Output of a DFT surrogate:

| crystal | method | remark | electron Schottky barrier [eV] |
|---|---|---|---|
| SnS monolayer/Mo(110) | ML-r2SCAN+rVV10 with HSE06 band edges | this method failed a lab check | 0.88 |
| GaSe monolayer/HfSiS | ML-r2SCAN+rVV10 with HSE06 band edges | this method failed a lab check | 1.40 |
| ZrS2 monolayer/Ga(010) | ML-r2SCAN+rVV10 with HSE06 band edges | this method failed a lab check | 0.37 |
| phosphorene monolayer/Zn(0001) | ML-r2SCAN+rVV10 with HSE06 band edges | this method failed a lab check | 0.35 |
| Bi2Te3 monolayer/Ag(100) | ML-r2SCAN+rVV10 with HSE06 band edges | this method failed a lab check | -0.81 |
| WSSe monolayer (Se side down)/Os(10-10) | ML-r2SCAN+rVV10 with HSE06 band edges | this method failed a lab check | 1.01 |
| GeSe monolayer/CoSi2(111) | ML-r2SCAN+rVV10 with HSE06 band edges | this method failed a lab check | 1.16 |
| monolayer SnO on Cu3Au(111) | ML-r2SCAN+rVV10 with HSE06 band edges | this method failed a lab check | 1.48 |
| MoTe2 monolayer/HfTe2 | ML-r2SCAN+rVV10 with HSE06 band edges | this method failed a lab check | 1.10 |
| monolayer Bi2Te3 on Zn(0001) | ML-r2SCAN+rVV10 with HSE06 band edges | this method failed a lab check | -0.67 |
| SnS monolayer/PdBi2 | ML-r2SCAN+rVV10 with HSE06 band edges | this method failed a lab check | 0.79 |
| WSSe monolayer (Se side down)/Tl(10-10) | ML-r2SCAN+rVV10 with HSE06 band edges | this method failed a lab check | 0.59 |